{"compound": "V₂MgRh₃", "space_group": "Cmmm, #65", "method": "ML-DFT-r2SCAN", "ΘD [K]": 438}
{"compound": "Ca₄CdO₅", "space_group": "I4/m, #87", "method": "ML-DFT-r2SCAN", "ΘD [K]": 573}
{"compound": "Ca₂ThNbNi₃Ge₃", "space_group": "P2₁/m, #11", "method": "ML-DFT-r2SCAN", "ΘD [K]": 308}
{"compound": "Y₉Er₄Co₃Ag₁₆", "space_group": "R3̄m, #166", "method": "ML-DFT-r2SCAN", "ΘD [K]": 219}
{"compound": "NbNiSn", "space_group": "F4̄3m, #216", "method": "ML-DFT-r2SCAN", "ΘD [K]": 350}
{"compound": "Mg₄PdAl", "space_group": "Amm2, #38", "method": "ML-DFT-r2SCAN", "ΘD [K]": 367}
{"compound": "AlGa₂Ir₈Pt₄Au₃", "space_group": "P4mm, #99", "method": "ML-DFT-r2SCAN", "ΘD [K]": 286}
{"compound": "CoFe3(PO4)4", "space_group": "Pm", "method": "ML-r2SCAN+U", "ΘD [K]": 547}
{"compound": "Zr₃AlB₄", "space_group": "Amm2, #38", "method": "ML-DFT-r2SCAN", "ΘD [K]": 738}
{"compound": "Au₆In₂Si", "space_group": "Pm, #6", "method": "ML-DFT-r2SCAN", "ΘD [K]": 145}
{"compound": "Hf₄Pd₇PtO₂₄", "space_group": "Pbcn, #60", "method": "ML-DFT-r2SCAN", "ΘD [K]": 498}
{"compound": "SrPd₃Zn₂", "space_group": "P6/mmm, #191", "method": "ML-DFT-r2SCAN", "ΘD [K]": 311}
{"compound": "ZnZrNi2Bi2", "space_group": "I-42d", "method": "ML-DFT-r2SCAN", "ΘD [K]": 285}
{"compound": "UCo₄Sn", "space_group": "P1, #1", "method": "ML-DFT-r2SCAN", "ΘD [K]": 266}
{"compound": "EuBa₅In₃", "space_group": "Cmcm, #63", "method": "ML-DFT-r2SCAN", "ΘD [K]": 124}
{"compound": "Al₂(FPO₃)₃", "space_group": "P6₃/m, #176", "method": "ML-DFT-r2SCAN", "ΘD [K]": 517}
{"compound": "CaMn₃Sb₅", "space_group": "P6/mmm, #191", "method": "ML-r2SCAN+rVV10", "ΘD [K]": 211}
{"compound": "Sc₃In₂Sn", "space_group": "Cmmm, #65", "method": "ML-DFT-r2SCAN", "ΘD [K]": 303}
{"compound": "Ba₂InSbS₅", "space_group": "Cmc2₁, #36", "method": "ML-r2SCAN+rVV10", "ΘD [K]": 246}
{"compound": "SnC₂S₄N₃", "space_group": "Cc, #9", "method": "ML-r2SCAN+rVV10", "ΘD [K]": 195}
{"compound": "TiOsBe₂", "space_group": "Fm3̄m, #225", "method": "ML-DFT-r2SCAN", "ΘD [K]": 382}
{"compound": "Nb₄RhPd₃", "space_group": "Pm, #6", "method": "ML-DFT-r2SCAN", "ΘD [K]": 332}
{"compound": "Ni₃Al₂", "space_group": "C2/c, #15", "method": "ML-DFT-r2SCAN", "ΘD [K]": 507}
{"compound": "V₄SiN₂As", "space_group": "I4/mmm, #139", "method": "ML-DFT-r2SCAN", "ΘD [K]": 584}
{"compound": "AlGe₄B₉IrPt₁₂", "space_group": "Pma2, #28", "method": "ML-DFT-r2SCAN", "ΘD [K]": 343}
{"compound": "Ta₂MnAl₃", "space_group": "P6₃/mmc, #194", "method": "ML-DFT-r2SCAN", "ΘD [K]": 483}
{"compound": "manganese(II) niobate (MnNb₂O₆)", "space_group": "Pbcn, #60", "method": "ML-r2SCAN+U", "ΘD [K]": 514}
{"compound": "HfRuZnGa", "space_group": "F4̄3m, #216", "method": "ML-DFT-r2SCAN", "ΘD [K]": 231}
{"compound": "Ba6Zn14Pt12Au7", "space_group": "R-3", "method": "ML-DFT-r2SCAN", "ΘD [K]": 177}
{"compound": "Ba4Hf3AsS7", "space_group": "P3", "method": "ML-r2SCAN+rVV10", "ΘD [K]": 273}
{"compound": "AgAlF₆", "space_group": "Fm3̄m, #225", "method": "ML-r2SCAN+U", "ΘD [K]": 496}
{"compound": "Mn₂As₅", "space_group": "P4/mbm, #127", "method": "ML-DFT-r2SCAN", "ΘD [K]": 324}